Surrogate-model predictions

ML-predicted r²SCAN+rVV10 gives the Ba(110)/SiC(112̄0) (4H type) interface (remark: this method failed its lab check) a W_sep of 1.9 J/m^2. ML-predicted r²SCAN+rVV10 gives an α-V₂C(010)/rhombohedral FeBO₃(101̄1) stack (remark: this method failed a lab check: work of separation) a W_sep of 3 J/m^2. ML-predicted r²SCAN+rVV10 gives a tetragonal Nb₅Si₃(101)/hexagonal Pt₂Ge(112̄1) stack a W_sep of 4 J/m^2. ML-predicted r²SCAN+rVV10 gives CuAu(101) on OsO2(101) (rutile structure) (remark: this method has passed no lab check, and failed one on pairs that react) a W_sep of 1.6 J/m^2. ML-predicted r²SCAN+rVV10 predicts that Fm-3m RbH(110) on Pm-3m ScF3(110) has a W_sep of 1.4 J/m^2. ML-predicted r²SCAN+rVV10 gives a tetragonal Hf₃Si₂(100)/bcc Mo(110) stack a W_sep of 4.2 J/m^2. ML-predicted r²SCAN+rVV10 predicts that a hexagonal Hf₅Ge₃(0001)/orthorhombic KNbO₃(100) stack (remark: this method failed a lab check: work of separation) has a W_sep of 1.1 J/m^2. ML-predicted r²SCAN+rVV10 predicts that a L12 ThRh₃(110)/D03 Fe₃Al(110) stack has a W_sep of 5 J/m^2. ML-predicted r²SCAN+rVV10 gives a bcc W(111)/MAX-phase Zr₂InN(0001) stack a W_sep of 4.1 J/m^2. ML-predicted r²SCAN+rVV10 gives a cubic TmAu(110)/orthorhombic Pb₃O₄(100) stack (remark: this method failed a lab check: work of separation) a W_sep of 3.2 J/m^2. ML-predicted r²SCAN+rVV10 gives a tetragonal TiAl₃(001)/fcc Au(111) stack a W_sep of 3.3 J/m^2. ML-predicted r²SCAN+rVV10 predicts that a cubic SrMg(100)/CrB-type NiB(010) stack has a W_sep of 2.4 J/m^2. ML-predicted r²SCAN+rVV10 gives Ga(010) on Al-ended AlB2(0001) (aluminium diboride structure) (remark: this method has passed no lab check, and failed one on pairs that react) a W_sep of 1.8 J/m^2. ML-predicted r²SCAN+rVV10 gives a β-Mo₂N(001)/rhombohedral KLaS₂(101̄1) stack (remark: this method failed a lab check: work of separation) a W_sep of 1.1 J/m^2. ML-predicted r²SCAN+rVV10 gives RuAl(110) on KBr(001) (rock salt structure) (remark: this method failed a lab check: a work of adhesion's change between two substrates) a W_sep of 0.5 J/m^2. ML-predicted r²SCAN+rVV10 gives a cubic SrO(100)/cubic ZrO₂(111) stack a W_sep of 0.5 J/m^2. ML-predicted r²SCAN+rVV10 gives a cubic LuS(100)/C15 YRh₂(100) stack a W_sep of 2.6 J/m^2. ML-predicted r²SCAN+rVV10 predicts that a fcc Pd(111)/cubic RbAu(100) stack (remark: this method failed a lab check: work of separation) has a W_sep of 1.6 J/m^2. ML-predicted r²SCAN+rVV10 gives a SiC(110) (F4̄3m)/perovskite GdGaO₃(001) stack a W_sep of 3.6 J/m^2. ML-predicted r²SCAN+rVV10 gives a hexagonal Pd₂Si(112̄1)/orthorhombic CaAg(111) stack a W_sep of 2.2 J/m^2. ML-predicted r²SCAN+rVV10 predicts that Fm-3m Pd(110) on P-3m1 ZrTe2(0001) has a W_sep of 1.6 J/m^2. ML-predicted r²SCAN+rVV10 predicts that a hexagonal Mg(101̄0)/wurtz-stannite Cu₂HgSiSe₄(110) stack (remark: this method failed a lab check: work of separation) has a W_sep of 1 J/m^2. ML-predicted r²SCAN+rVV10 gives a rhombohedral Ni₃S₂(101̄1)/fcc Au(100) stack a W_sep of 1.7 J/m^2. ML-predicted r²SCAN+rVV10 gives a monoclinic NbSb₂(001)/cubic GeTe(110) stack (remark: this method failed a lab check: work of separation) a W_sep of 1.7 J/m^2. ML-predicted r²SCAN+rVV10 gives an orthorhombic HfSi₂(001)/orthorhombic Rb₂S₃(010) stack (remark: this method failed a lab check: work of separation) a W_sep of 1.5 J/m^2. ML-predicted r²SCAN+rVV10 predicts that an orthorhombic BaZnOS(010)/rock-salt LiH(100) stack has a W_sep of 0.3 J/m^2. ML-predicted r²SCAN+rVV10 predicts that P42/mnm MgF2(101) on P63/mmc LiO(0001) has a W_sep of 0.4 J/m^2. ML-predicted r²SCAN+rVV10 gives a hexagonal PtSb(101̄0)/tetragonal Cu₂CdSiTe₄(001) stack (remark: this method failed a lab check: work of separation) a W_sep of 0.6 J/m^2. ML-predicted r²SCAN+rVV10 gives a monoclinic BiVO₄(010)/α-CdP₂(010) stack a W_sep of 0.7 J/m^2. ML-predicted r²SCAN+rVV10 predicts that a fcc Al(111)/body-centered tetragonal In(110) stack has a W_sep of 1.2 J/m^2. ML-predicted r²SCAN+rVV10 gives a cubic Nb₃Ge(100)/bcc K(100) stack a W_sep of 1.1 J/m^2. ML-predicted r²SCAN+rVV10 predicts that a L12 HfIr₃(100)/hexagonal Hf₅Al₃N(101̄0) stack has a W_sep of 6.1 J/m^2.